Output of a DFT surrogate for real and hypothetical materials.

When a neutral O vacancy defect (Vac(O)) in trigonal Ag2PdO2 (P-3m1) (oxygen chemical potential at its upper limit) is calculated with ML-r²SCAN, the formation energy is 1.41 eV.